crystal, symmetry, functional, highest polar longitudinal frequency [cm-1]
tetragonal KPdAsS4, P42/mnm, ML-r²SCAN and r²SCAN+rVV10, 452
orthorhombic La3RhO6, Cmc21, ML-r²SCAN and HSE06, 620
monoclinic Ga4SiO8, C2/m, ML-r²SCAN, 884
trigonal Zn2OS, P3m1, ML-r²SCAN+rVV10 and r²SCAN, 534
hexagonal Sr3(BO3)(PO4), P63mc, ML-r²SCAN, 1349
C8H10Ba4O13, C2, ML-r²SCAN and r²SCAN+rVV10, 3280
rhombohedral NaCa3RuS6, R-3c, ML-r²SCAN and HSE06, 373
rhombohedral LaCrF6, R-3, ML-r²SCAN, 628